cubic germanium(IV) nitride (Fd$\bar{3}$m), neutral vacant Ge site (Va$_{Ge}$), Ge-rich / ML-DFT-r2SCAN / formation enthalpy: 7.0 eV
monoclinic CaH$_3$SI$_3$ (Pm) / ML-r2SCAN+rVV10 / estimated bandgap: 4.0 eV
NiSb$_2$ contact on AlGaN$_2$ (000$\bar{1}$) / ML-r2SCAN with HSE06 band edges (remark: this method failed a lab check) / n-type SBH: 2.2 eV
melt-quenched amorphous 62.5Nb$_2$O$_5$·33.3ZrO$_2$·4.2Ta$_2$O$_5$ / ML-DFT-r2SCAN (remark: a learned potential made the glass) / ε$_s$: 23
melt-quenched amorphous 59.8MgO·22La$_2$O$_3$·18.3ZrO$_2$ / ML-r2SCAN+rVV10 (remark: a learned potential made the glass) / mass density (ρ): 5.0 g cm⁻³
cubic cobalt indate (Fd$\bar{3}$m), (211)-oriented surface / ML-DFT-r2SCAN / surface energy γ: 1.4 J/m²
tetragonal Ti$_2$VCo$_3$ intermetallic (P4/mmm), (112)-oriented surface / an ML model of the study of adsorption in HSE06 (starting from r2SCAN+rVV10's structures) / E$_{ads}$(S) from HSE06: -3.4 eV
cubic thallium bismuth sulfide (Fd$\bar{3}$m) / ML-DFT-HSE06 / estimated bandgap: 0.8 eV
tetragonal ordered In$_{0.5}$Al$_{0.5}$P (P$\bar{4}$m2), In vacancy diffusion, ion charge: 3, path: the easiest / ML-HSE06 on a learned potential's paths / migration barrier: 1.6 eV
1L-PtS$_2$/Mg (0001) interface / ML-r2SCAN+rVV10 / energy per unit area to separate the interface into unrelaxed slabs: 2.0 J/m²
KRhO2 (R-3m), (0001) surface / ML-DFT-r2SCAN / ionization energy: 1.4 eV
orthorhombic ZnSi$_2$ (zinc silicide) (Pmm2) / ML-DFT-r2SCAN / orientation-averaged linear expansion coefficient α(300 K): 9 10⁻⁶/K